Surrogate-model predictions

| Crystal | Functional | Work of separation [J/m²] |
|---|---|---|
| cubic ytterbium(110)/L12 HfIr3(111) stack | ML-r2SCAN+rVV10 | 2.7 |
| cubic rhodium silicide (111)/NaTl-type LiGa(111) stack | ML-r2SCAN+rVV10 | 2.4 |
| tetragonal tungsten disilicide (001)/tetragonal dititanium nitride (110) stack | ML-r2SCAN+rVV10 | 4.5 |
| F-43m BeTe(111)B on P63/m Si3N4(0001) | ML-r2SCAN+rVV10 | 1.8 |